Q: What does ML-DFT-r2SCAN give for Sc2FePdCu2Al2 (P-4m2)?
A: The total magnetic moment per atom is 0.00 μB/atom.

Task: estimate the ML-r2SCAN+rVV10 with HSE06 band edges result for a film of L21 Co₂FeAl (110) on cubic GeTe (100) (remark: this method failed a lab check).
Answer: hole Schottky barrier 0.0 eV